According to ML-r²SCAN shifted to the HSE06 gap, YMg4Sc7Se16 [Pnma] has an ideal solar conversion efficiency of a 0.5 micron thick PV cell without phonon-assisted absorption of 9.5 %.

At the ML-r²SCAN+rVV10 shifted to the HSE06 gap level, tetragonal LiZr3Cl8 [No. 75] shows an ideal solar conversion efficiency of a 0.5 micron thick PV cell without phonon-assisted absorption of 23.7 %.

At the ML-r²SCAN+U+rVV10 shifted to the HSE06 gap level, rhombohedral Cs3Tl3CdCl8 [No. 166] shows an ideal solar conversion efficiency of a 0.5 micron thick PV cell without phonon-assisted absorption of 0.0 %.

At the ML-r²SCAN shifted to the HSE06 gap level, triclinic YBeB4O9 [No. 1] shows an ideal solar conversion efficiency of a 0.5 micron thick PV cell without phonon-assisted absorption of 20.6 %.